Surrogate-model predictions

The H_i-P_C complex in diamond (C) was studied in ML-predicted HSE06 (remark: shallow levels aren't counted), where its donor ionization energy (0/+1) equals 3.08 eV.